Values estimated by a neural network for real and hypothetical materials (not calculations).

Q: What does ML-DFT-HSE06 give for orthorhombic Ba3 Nb16 O23 [Cmmm]?
A: The predicted energy band gap is 0.00 eV.

Q: What does ML-GW (G0W0 from r2SCAN) give for tetragonal Cd1 Mg1 Te4 Zn2 [I$\bar{4}$2m]?
A: The predicted energy band gap is 2.58 eV.

Task: estimate the ML-DFT-HSE06 result for monoclinic Li1 O8 Os2 Rb1 [C2/m].
Answer: predicted energy band gap 1.27 eV

Task: estimate the ML-DFT-HSE06 result for rhombohedral Cd3 O13 Po1 Zn8 [R3c].
Answer: predicted energy band gap 1.48 eV

Task: estimate the ML-HSE06+D3 result for orthorhombic In2 S1 Se1 [Pmn2$_{1}$].
Answer: predicted energy band gap 1.55 eV

Task: estimate the ML-DFT-HSE06 result for monoclinic Bi3 O20 Ta1 U4 [C2/c].
Answer: predicted energy band gap 2.78 eV

Task: estimate the ML-DFT-HSE06 result for triclinic Ca3 Cr3 O16 P4 [P$\bar{1}$].
Answer: predicted energy band gap 3.92 eV

Task: estimate the ML-GW (G0W0 from r2SCAN) result for Sr3Te2O9 [P63/mmc].
Answer: predicted energy band gap 5.25 eV

Q: What does ML-DFT-HSE06 give for CrWF6 [R-3]?
A: The predicted energy band gap is 2.41 eV.

Q: What does ML-DFT-HSE06 give for CaBi(BF4)F6 [P21/c]?
A: The predicted energy band gap is 5.14 eV.

Q: What does ML-DFT-HSE06 give for orthorhombic Ba1 O28 Ra1 Ta16 [Pbam]?
A: The predicted energy band gap is 0.95 eV.

Q: What does ML-DFT-HSE06 give for Ba4Si3Ni2C2 [P63cm]?
A: The predicted energy band gap is 0.00 eV.

Q: What does ML-DFT-HSE06 give for C18H24N4O8S2 [P-1]?
A: The predicted energy band gap is 3.95 eV.

Task: estimate the ML-DFT-HSE06 result for monoclinic Ga1 La5 Te10 Tl2 [C2/m].
Answer: predicted energy band gap 1.35 eV

Q: What does ML-DD-RSH-CAM with spin-orbit coupling give for MgAl2HfN4 [Pmn21]?
A: The predicted energy band gap is 5.43 eV.

Q: What does ML-DFT-HSE06 give for hexagonal Mn1 Mo1 S4 [P$\bar{6}$m2]?
A: The predicted energy band gap is 0.81 eV.